Estimates, from a fitted model

# ML-estimated forbidden gap [electronvolts]; ML-estimated enthalpy of formation from the elements [eV/atom]; ML-estimated atomic volume [Å³]
AgTi2V2.95P0.05O12: 2.03 -2.49 13.5
SnCu5.6Hg1.4P4Br6: 1.59 -0.41 23
Cd3.4Hg0.6Pd2I3: 1.67 -0.49 28
OsPt2S6: 0.65 -0.40 18.0
Cs3Sb1.96Bi0.04I9: 1.98 -0.97 46
Cd2InLiS4: 2.91 -0.93 24
O9PtSc6Si2 (Fm-3m): 2.43 -3.24 12.1
O6Sr3Tm2 (I4/mmm): 5.26 -3.48 15.9
Nd4O4S3: 2.65 -3.13 18.6
N2NiO2Zr2: 1.86 -2.15 11.7
NaLa2Nb0.1Ta0.9O6: 4.24 -3.33 13.9
Nd2O4Sr (Pnma): 4.91 -3.53 15.9
CoInS7Y3: 1.43 -1.70 21
GaBi0.03Sb0.97: 0.59 -0.21 29
Cs0.92K0.08MnAs: 1.03 -0.57 29
LiS6Sb3Sr: 1.71 -0.84 24